Estimates from a network trained on simulations for known or invented materials.

* KMgUBr6 in P-31c, #163: ML-HSE06 estimated band gap Eg 3.2 eV
* amorphous Ta76Hf12Zr12 oxide: ML-r2SCAN with HSE06's shift (remark: a learned potential made the glass; this method failed a lab check) estimated Tauc gap energy ET 4.7 eV
* Si11H9F3RuS in P-1: ML-r2SCAN+rVV10 effective hole mass 2.7 m_e
* interface between Ba3Tl and alumina: ML-r2SCAN (remark: a learned potential made the glass) unrelaxed work of adhesion 2.3 J/m²
* Mg2Sc2Se5 in P-1, #2, scandium on the magnesium site, at the chemical potential limit most favorable to the defect: ML-r2SCAN+rVV10 with HSE06 band edges (remark: further charges may be stable) formation energy with the Fermi level at midgap -0.6 eV
* P-1 HfZrO4(110) [baddeleyite (110)] on Fm-3m SrO(100): ML-r2SCAN+rVV10 with HSE06 band edges valence band offset ΔEv (positive if lower in SrO) -0.2 eV
* KAgRhF6 in P312, #149: ML-r2SCAN+U and PBEsol+U electronic contribution to the dielectric constant 3.7
* Y4Sb3O in P4/nmm, #129, (201) slab: an ML model of the study of adsorption in HSE06 (starting from r2SCAN's structures) HSE06 ΔE_ads(H) -0.7 eV
* glassy Hf0.35Zr0.33Al0.32O1.84: ML-r2SCAN (remark: a learned potential made the glass) zero-frequency dielectric constant 18
* LuCu4Ba in P63mc, #186, (11-23) slab: ML-r2SCAN surface formation energy 0.8 J/m²
* P63/mmc Sc2O2S(0001) on F-43m InP(110): ML-r2SCAN+rVV10 with HSE06 band edges valence band offset ΔEv (positive if lower in InP) -0.8 eV
* NaLa2SbO6 in R-3, #148: ML-r2SCAN effective hole mass 2.2 m_e
* glassy H27N11Zr62 (ρ = 2.162 g/cm³): ML-r2SCAN (remark: a learned potential made the glass) zero-frequency dielectric constant 17
* glassy Zr0.75Ta0.13Ba0.12O1.945: ML-r2SCAN with HSE06's shift (remark: a learned potential made the glass; this method failed a lab check) estimated Tauc gap energy ET 5.1 eV
* AlSi3N5 in R3m, #160, (0001) slab: ML-r2SCAN+rVV10 ionization potential (IP) 5.8 eV
* Ba2Zn3InAl4 in P-4m2, #115: ML-r2SCAN estimated band gap Eg 0.0 eV
* YLaCu10 in Pmmm: ML-r2SCAN ΔEf -0.1 eV/atom
* NiSi2 on GaN(0001): ML-r2SCAN γ_int 1.2 J/m²
* K2SrP4O12 in I-4, #82: ML-r2SCAN ΔEf -2.6 eV/atom
* Gd8BiAl7O24 in P-1, #2: ML-r2SCAN estimated band gap Eg 3.7 eV
* glassy Al0.49Si0.27Ba0.2Zr0.04O1.555: ML-r2SCAN with HSE06's shift (remark: a learned potential made the glass; this method failed a lab check) estimated Tauc gap energy ET 6.0 eV
* VCrBiAuO6 in P212121: ML-r2SCAN+rVV10 ΔEf -1.8 eV/atom
* hexagonal gallium nitride (10-10)/cubic LaZn (110) stack: ML-r2SCAN+rVV10 (remark: this method failed a lab check) work of separation 2.4 J/m²
* Si0.65625Ge0.21875Sn0.125–In0.3125Al0.6875As0.75P0.25 heterointerface, pseudomorphic on Ge(001): ML-HSE06 with spin–orbit coupling (remark: this method failed a lab check) valence band offset ΔEv (positive if lower in In0.3125Al0.6875As0.75P0.25) 0.6 eV